At the ML-r²SCAN+U+rVV10 level, MnGe5O12 (space group P-1) (remark: without LO-TO splitting) shows a top zone-centre optical mode of 838 cm-1. According to ML-r²SCAN, SnSiSe3 (space group Cc) (remark: without LO-TO splitting) has a top zone-centre optical mode of 476 cm-1. According to ML-r²SCAN, C10H6CrO5 (space group P-1) (remark: without LO-TO splitting) has a top zone-centre optical mode of 3054 cm-1. According to ML-r²SCAN, GdPtF7 (space group P21/c) (remark: without LO-TO splitting) has a top zone-centre optical mode of 650 cm-1.